Estimates for ideal, clean interfaces

Q: What does ML-estimated r²SCAN+rVV10 give for P63/mmc Mg(10-10) on I4/mmm WSi2(101)?
A: The work of separation W_sep is 2.03 J m-2.

Task: estimate the ML-estimated r²SCAN+rVV10 result for Pnma CaSnO3(100) on Cmc21 Sr2Nb2O7(010).
Answer: work of separation W_sep 1.19 J m-2

Task: estimate the ML-estimated r²SCAN+rVV10 result for ScVO4(100)/AlSb(110).
Answer: work of separation W_sep 0.99 J m-2

Q: What does ML-estimated r²SCAN+rVV10 give for I4/mmm Ba2PbO4(001) on Fd-3m ZnRh2O4(100)?
A: The work of separation W_sep is 1.83 J m-2.

Q: What does ML-estimated r²SCAN+rVV10 give for FeCo(110)/SrHg(100)?
A: The work of separation W_sep is 2.28 J m-2.

Q: What does ML-estimated r²SCAN+rVV10 give for In(101)/Mg4Nb2O9(0001) (remark: this method failed a lab check: work of separation)?
A: The work of separation W_sep is 0.61 J m-2.

Q: What does ML-estimated r²SCAN+rVV10 give for BaSnO3(100)/Ge(110)?
A: The work of separation W_sep is 1.3 J m-2.

Q: What does ML-estimated r²SCAN+rVV10 give for Fm-3m NaBr(110) on Pnma SrSnO3(001)?
A: The work of separation W_sep is 0.95 J m-2.

Task: estimate the ML-estimated r²SCAN+rVV10 result for LaH2(110)/SiO2(100) (P41212) (remark: this method failed a lab check: work of separation).
Answer: work of separation W_sep 2.6 J m-2

Q: What does ML-estimated r²SCAN+rVV10 give for BaZrO3(100)/MnF2(110)?
A: The work of separation W_sep is 0.97 J m-2.

Task: estimate the ML-estimated r²SCAN+rVV10 result for Co2Si(101)/Ta3B2(111).
Answer: work of separation W_sep 5.46 J m-2

Task: estimate the ML-estimated r²SCAN+rVV10 result for SrO2(001)/hexagonal GaN(10-10).
Answer: work of separation W_sep 0.74 J m-2

Task: estimate the ML-estimated r²SCAN+rVV10 result for P63/mmc AuSn(10-10) on Fm-3m YSb(100).
Answer: work of separation W_sep 0.9 J m-2

Task: estimate the ML-estimated r²SCAN+rVV10 result for LaSe(100)/Sr3Ti2O7(001) (remark: this method failed a lab check: work of separation).
Answer: work of separation W_sep 0.79 J m-2

Task: estimate the ML-estimated r²SCAN+rVV10 result for Lu(10-10)/FeRh(100).
Answer: work of separation W_sep 4.01 J m-2

Q: What does ML-estimated r²SCAN+rVV10 give for Sb2Te(0001)/CuAl2(211)?
A: The work of separation W_sep is 0.9 J m-2.

Task: estimate the ML-estimated r²SCAN+rVV10 result for Sr(0001)/Nb3Ge(100).
Answer: work of separation W_sep 1.91 J m-2

Q: What does ML-estimated r²SCAN+rVV10 give for cubic C(111)/YI3(0001)?
A: The work of separation W_sep is 0.26 J m-2.

Task: estimate the ML-estimated r²SCAN+rVV10 result for Zr(0001)/NaI(110) (remark: this method failed a lab check: work of separation).
Answer: work of separation W_sep 0.77 J m-2

Task: estimate the ML-estimated r²SCAN+rVV10 result for P-6m2 ZrTe(10-10) on P63/mmc Co(0001).
Answer: work of separation W_sep 1.45 J m-2

Q: What does ML-estimated r²SCAN+rVV10 give for NiGe(001)/Ir(111)?
A: The work of separation W_sep is 3.5 J m-2.

Task: estimate the ML-estimated r²SCAN+rVV10 result for hexagonal NbN(10-12)/Cu(100).
Answer: work of separation W_sep 3.4 J m-2

Q: What does ML-estimated r²SCAN+rVV10 give for CoAl(111)/AgCuS(100) (remark: this method failed a lab check: work of separation)?
A: The work of separation W_sep is 2.7 J m-2.

Task: estimate the ML-estimated r²SCAN+rVV10 result for Fm-3m NbC(100) on Fd-3m Bi2Ru2O7(100).
Answer: work of separation W_sep 1.69 J m-2

Q: What does ML-estimated r²SCAN+rVV10 give for SrTiO3(110)/KZnF3(100)?
A: The work of separation W_sep is 1.07 J m-2.

Task: estimate the ML-estimated r²SCAN+rVV10 result for Rh(001) on Y2SiO5(001) (X2 oxyorthosilicate structure) (remark: this method failed a lab check: a work of adhesion's change between two substrates).
Answer: work of separation W_sep 1.3 J m-2

Q: What does ML-estimated r²SCAN+rVV10 give for Sm(0001)/V2AlC(0001)?
A: The work of separation W_sep is 3.48 J m-2.

Q: What does ML-estimated r²SCAN+rVV10 give for WC(11-20)/BaSnO3(100) (remark: this method failed a lab check: work of separation)?
A: The work of separation W_sep is 2.63 J m-2.

Q: What does ML-estimated r²SCAN+rVV10 give for Pnma IrSi(011) on Pm-3m YbIn(100)?
A: The work of separation W_sep is 2.63 J m-2.

Q: What does ML-estimated r²SCAN+rVV10 give for GdScO3(100)/Bi2In4S9(001)?
A: The work of separation W_sep is 1.08 J m-2.

Q: What does ML-estimated r²SCAN+rVV10 give for Cu3Ge(001)/WO3(001) (remark: this method failed a lab check: work of separation)?
A: The work of separation W_sep is 0.71 J m-2.

Task: estimate the ML-estimated r²SCAN+rVV10 result for SrAg5(0001)/AlGaN2(100) [wurtzite (11-20)] (remark: this method failed a lab check: work of separation).
Answer: work of separation W_sep 1.37 J m-2